trigonal As2Se (P-3m1) was studied in ML-r2SCAN+rVV10, where its volume-normalised absorption cross-section of a small spherical particle in water over 400–700 nm equals 6.33 μm²/μm³.

tetragonal Ba2CaAg3Co4 (P-4m2) was studied in ML-DFT-r2SCAN, where its volume-normalised absorption cross-section of a small spherical particle in water over 400–700 nm equals 21.7 μm²/μm³.

Within ML-DFT-r2SCAN, ScIrAl (Pnma) is found to have a volume-normalised absorption cross-section of a small spherical particle in water over 400–700 nm of 14.1 μm²/μm³.

monoclinic Sc11Sb2Te10Se (Pc) was studied in ML-r2SCAN+rVV10, where its volume-normalised absorption cross-section of a small spherical particle in water over 400–700 nm equals 11.4 μm²/μm³.

monoclinic YLa2Sn3Se6 (C2/m) was studied in ML-r2SCAN+rVV10, where its volume-normalised absorption cross-section of a small spherical particle in water over 400–700 nm equals 9.1 μm²/μm³.

trigonal Pd6GaSb (P3m1) was studied in ML-DFT-r2SCAN, where its volume-normalised absorption cross-section of a small spherical particle in water over 400–700 nm equals 15.4 μm²/μm³.

Within ML-DFT-r2SCAN, trigonal Y2Sc3Si4 (P-31m) is found to have a volume-normalised absorption cross-section of a small spherical particle in water over 400–700 nm of 16.0 μm²/μm³.

Zr5SbP2 (I4/mcm) was studied in ML-DFT-r2SCAN, where its volume-normalised absorption cross-section of a small spherical particle in water over 400–700 nm equals 16.7 μm²/μm³.

Within ML-DFT-r2SCAN, monoclinic Mg4Ag2Al3 (C2/m) is found to have a volume-normalised absorption cross-section of a small spherical particle in water over 400–700 nm of 8.00 μm²/μm³.

Within ML-DFT-r2SCAN, orthorhombic CaSc2Ga4 (Immm) is found to have a volume-normalised absorption cross-section of a small spherical particle in water over 400–700 nm of 18.5 μm²/μm³.

Within ML-DFT-r2SCAN, tetragonal Zr2Ti2Mn4Fe3Co5 (P4/mmm) is found to have a volume-normalised absorption cross-section of a small spherical particle in water over 400–700 nm of 10.6 μm²/μm³.

tetragonal ordered Hf2Si0.5Ge0.5Pd9 (P422) was studied in ML-DFT-r2SCAN, where its volume-normalised absorption cross-section of a small spherical particle in water over 400–700 nm equals 8.72 μm²/μm³.

Within ML-DFT-r2SCAN, tetragonal Dy8YSnIrRh (P4/mmm) is found to have a volume-normalised absorption cross-section of a small spherical particle in water over 400–700 nm of 18.2 μm²/μm³.

Within ML-DFT-r2SCAN, RuPd2IrGa4 (R-3m) is found to have a volume-normalised absorption cross-section of a small spherical particle in water over 400–700 nm of 18.5 μm²/μm³.

monoclinic InHf2NbC4 (P2/m) was studied in ML-DFT-r2SCAN, where its volume-normalised absorption cross-section of a small spherical particle in water over 400–700 nm equals 13.8 μm²/μm³.

Within ML-DFT-r2SCAN, orthorhombic BaPt2Ga5 (Immm) is found to have a volume-normalised absorption cross-section of a small spherical particle in water over 400–700 nm of 18.5 μm²/μm³.

monoclinic TaSe3 (P2_1/m) was studied in ML-r2SCAN+rVV10, where its volume-normalised absorption cross-section of a small spherical particle in water over 400–700 nm equals 11.7 μm²/μm³.

Within ML-DFT-r2SCAN, orthorhombic DyPtAl (Pnma) is found to have a volume-normalised absorption cross-section of a small spherical particle in water over 400–700 nm of 18.9 μm²/μm³.

Ti4Co (I4/mmm) was studied in ML-DFT-r2SCAN, where its volume-normalised absorption cross-section of a small spherical particle in water over 400–700 nm equals 13.0 μm²/μm³.

Within ML-DFT-r2SCAN, orthorhombic ScAlSn (Cmcm) is found to have a volume-normalised absorption cross-section of a small spherical particle in water over 400–700 nm of 12.6 μm²/μm³.

orthorhombic Sr2Sc2In2Ni2Ag3 (Pnma) was studied in ML-DFT-r2SCAN, where its volume-normalised absorption cross-section of a small spherical particle in water over 400–700 nm equals 21.1 μm²/μm³.

Within ML-DFT-r2SCAN, tetragonal TaSbPd2Pt4 (P4/mmm) is found to have a volume-normalised absorption cross-section of a small spherical particle in water over 400–700 nm of 9.7 μm²/μm³.

cubic Zn13Al16 (I-43m) was studied in ML-DFT-r2SCAN, where its volume-normalised absorption cross-section of a small spherical particle in water over 400–700 nm equals 3.16 μm²/μm³.

cubic MgAu2Ga (Fm-3m) was studied in ML-DFT-r2SCAN, where its volume-normalised absorption cross-section of a small spherical particle in water over 400–700 nm equals 8.58 μm²/μm³.